Q: What does ML-HSE06+D3 give for Rb6MnSeS7 (#161)?
A: The predicted VBM–CBM gap is 1.80 eV.

Q: What does ML-HSE06 give for Sr3ScTi2O9 (#164)?
A: The predicted VBM–CBM gap is 0.00 eV.

Task: estimate the ML-HSE06 result for Lu8Ti3C2N4O6 (#166).
Answer: predicted VBM–CBM gap 0.00 eV

Q: What does ML-HSEsol give for Mg6Mn6Sn12P23I (#1)?
A: The predicted VBM–CBM gap is 0.71 eV.